P63/mmc Hf(0001) on Pnma GeSe(100) | ML-r2SCAN+rVV10 with HSE06 band edges (remark: this method failed a lab check) | electron injection barrier 0.36 eV
LiCdGaS3 (C2/c) | ML-r2SCAN+rVV10 | bulk modulus B<sub>0</sub> 48.7 GPa
MgTiO<sub>3</sub>(10−14)/La(111) interface | ML-r2SCAN+rVV10 with HSE06 band edges | electron injection barrier 0.69 eV
NaTaO<sub>3</sub>/LaY<sub>0.25</sub>Al<sub>0.75</sub>O<sub>3</sub> heterojunction (substrate: SrTiO<sub>3</sub>(001)) | an ML model of a dielectric-dependent hybrid + spin-orbit coupling (remark: this method failed a lab check) | valence band step from LaAl<sub>0.75</sub>Y<sub>0.25</sub>O<sub>3</sub> to NaTaO<sub>3</sub> -0.24 eV
Cr5 N9 W1 (P31m), neutral nitrogen vacancy (VN), N-rich limit | ML-DFT (r2SCAN) | energy of formation 0.71 eV
bilayer V3PTe6 | ML-r2SCAN+rVV10 (remark: this method failed a lab check) | work of separation W<sub>sep</sub> 0.348 J m-2
Fe1 H8 Li3 Na3 (I-4) | ML-DFT (r2SCAN) | hole mass 18.7 mₑ
Al4 C3 (R-3m), beryllium-for-aluminum substitution (BeAl) | ML-r2SCAN with HSE06 band edges (remark: further charges may be stable) | (0/-) defect level above the top of the valence band 0.06 eV
Li16 O24 Rb5 Tc1 Te4 (P1) | ML-hybrid DFT (HSE06) | predicted E<sub>g</sub> 2.42 eV
Li1 Nb3 Ni2 O10 (P1), temp. 300 K | ML-r2SCAN+U | k<sub>L</sub> (no isotope scattering) 4.6 W m⁻¹ K⁻¹
ScRhPtSn (F-43m) | ML-DFT (r2SCAN) | predicted E<sub>g</sub> 0.00 eV
NdGa<sub>2</sub>(10-11) [P6/mmm] grown on KDyS<sub>2</sub>(10-14) [R-3m] | ML-r2SCAN+rVV10 (remark: this method failed a lab check) | W<sub>sep</sub> 0.83 J m-2
AsSbTeS glass (atomic ratio As:Sb:Te:S = 29:18:46:7) | ML-r2SCAN+D3 (remark: a learned potential made the glass) | formation energy E<sub>f</sub> 0.05 eV/atom
amorphous Mo56Ge37Nb7 | ML-DFT (r2SCAN) (remark: a learned potential made the glass) | ΔE<sub>f</sub> 0.08 eV/atom
Ba8 S24 Th1 Ti7 (I4mm), neutral thorium vacancy (VTh), Th-rich limit | ML-DFT (r2SCAN) | energy of formation 8.35 eV
2L-Nb<sub>2</sub>PdSe<sub>6</sub> | ML-r2SCAN+rVV10 (remark: this method failed a lab check) | work of separation W<sub>sep</sub> 0.355 J m-2